# Surrogate-model predictions (not first-principles results)

When the single-layer zirconium trisulfide/nickel ditelluride interface is calculated with ML-r2SCAN+rVV10 with HSE06 band edges (remark: this method failed a lab check), the electron barrier is 0.19 eV.

We ran ML-r2SCAN+rVV10 with HSE06 band edges on the single-layer MoSSe (S side down)/vanadium(110) interface (remark: this method failed a lab check) and found that its electron barrier is 0.77 eV.

When the single-layer zirconium diselenide/titanium carbide (100) interface is calculated with ML-r2SCAN+rVV10 with HSE06 band edges (remark: this method failed a lab check), the electron barrier is 0.25 eV.

We ran ML-r2SCAN+rVV10 with HSE06 band edges on monolayer MoSSe (S side down) on HfTe2 (remark: this method failed a lab check) and found that its electron barrier is 0.50 eV.

We ran ML-r2SCAN+rVV10 with HSE06 band edges on the single-layer WSi2N4/vanadium ditelluride interface (remark: this method failed a lab check) and found that its electron barrier is 1.78 eV.

When the single-layer titanium trisulfide/nickel(100) interface is calculated with ML-r2SCAN+rVV10 with HSE06 band edges (remark: this method failed a lab check), the electron barrier is 0.11 eV.

When monolayer MoSSe (Se side down) on ZrC(100) is calculated with ML-r2SCAN+rVV10 with HSE06 band edges (remark: this method failed a lab check), the electron barrier is 0.47 eV.

We ran ML-r2SCAN+rVV10 with HSE06 band edges on monolayer MoSSe (S side down) on Al(100) (remark: this method failed a lab check) and found that its electron barrier is 0.39 eV.

When the single-layer lead iodide/hafnium ditelluride interface is calculated with ML-r2SCAN+rVV10 with HSE06 band edges (remark: this method failed a lab check), the electron barrier is 0.64 eV.

When the single-layer WSSe (S side down)/nickel disilicide (110) interface is calculated with ML-r2SCAN+rVV10 with HSE06 band edges (remark: this method failed a lab check), the electron barrier is 0.87 eV.

We ran ML-r2SCAN+rVV10 with HSE06 band edges on the single-layer molybdenum diselenide/lead(100) interface (remark: this method failed a lab check) and found that its electron barrier is 0.52 eV.

When the single-layer α-In2Se3 (octahedral indium down)/aluminum(110) interface is calculated with ML-r2SCAN+rVV10 with HSE06 band edges (remark: this method failed a lab check), the electron barrier is -0.34 eV.